tetragonal Cs2Cu2Te7Se (I4/mcm, No. 140), migration of the Te interstitial, ion charge: 1, path: the easiest by ML-r²SCAN on a learned potential's paths -> migration barrier 0.30 eV
monoclinic Ba5La5Ga8Pd2 (C2/m, No. 12) by ML-r2SCAN -> bulk modulus 34.3 GPa
BaIr2Al3 (Cmcm) by ML-r2SCAN -> plasma frequency 3.18 eV
Al0.875Ga0.125As0.375Sb0.625/InP0.9375As0.0625 heterostructure, strained to InP (001) by ML-HSE06 + spin-orbit coupling (remark: this method failed a lab check) -> electron barrier from the first layer into the second -0.68 eV
(111)-oriented orthorhombic LaNiSi3 surface (Cmmm, No. 65) by an ML model of the study of adsorption in HSE06+D4 (starting from r²SCAN+rVV10's structures) -> adsorption energy of S by HSE06+D4 -2.13 eV
CdBeSn2P4 (I4/mmm) by ML-r²SCANh -> static permittivity 13.8
(110)-oriented monoclinic ZnY2S4 surface (P2/m, No. 10) by ML-r²SCAN+rVV10 -> surface energy 0.65 J/m2
monoclinic Rb2CdAsF (P21/m, No. 11) by ML-HSE06 -> estimated band gap 1.44 eV
MgO(001)/Sn(100) interface by ML-r²SCAN+rVV10 (remark: this method failed a lab check) -> work of separation 0.43 J/m²
orthorhombic Zr3AlN(001)/rhombohedral MoS2(0001) junction by ML-r²SCAN+rVV10 (remark: this method failed a lab check) -> work of separation 1.56 J/m²
Sc5Ir4Sn (P4/mmm) by ML-r2SCAN -> plasma frequency 3.75 eV
cubic Zn3MnS4 (P-43m, No. 215), As atom occupying a S lattice site by ML-r²SCAN+rVV10 with HSE06 band edges (remark: further charges may be stable) -> transition level above valence band (+1/0) 0.49 eV
MgAs2 (P21/c), Te on As's site by ML-HSE06 (remark: further charges may be stable) -> transition level above valence band (+1/0) 0.93 eV
triclinic Nb13H40C13N2O2F2 (P1, No. 1) by ML-r2SCAN -> static permittivity 8.9
monoclinic KNa3WO5 (C2/m, No. 12) by ML-HSE06 -> estimated band gap 5.33 eV
monoclinic LaY7O12 (C2/c, No. 15), In atom occupying a La lattice site by ML-DD-RSH-CAM (remark: further charges may be stable) -> transition level above valence band (0/-1) 5.73 eV
body-centered cubic Ta, Ca at infinite dilution by ML-r2SCAN -> heat of solution from its element 3.01 eV
rhombohedral Hf2NbC (R-3m, No. 166) by ML-r2SCAN -> shear modulus 64 GPa
CdZnSi2As4 (I-4) by ML-QSGW -> estimated band gap 2.08 eV
TaB/GaN(10-10) interface by ML-r2SCAN -> interface energy 2.29 J/m²
triclinic La2Te4SO14 (P-1, No. 2) by ML-r²SCAN+U (remark: without LO-TO splitting) -> top optical phonon 1073 cm-1
(001)-oriented tetragonal Mg10Ru3N6 surface (I4/mmm, No. 139) by ML-r2SCAN -> surface energy 0.93 J/m2
In0.5625Al0.4375As0.6875Sb0.3125/In0.6875Ga0.3125As0.5Sb0.5 heterostructure, strained to In0.7Al0.3As (001) by ML-HSE06 + spin-orbit coupling (remark: this method failed a lab check) -> electron barrier from the first layer into the second -0.34 eV
Sr-terminated SrSnO3(010)/Cr(110) interface by ML-r²SCAN+rVV10 with HSE06 band edges -> electron barrier -0.05 eV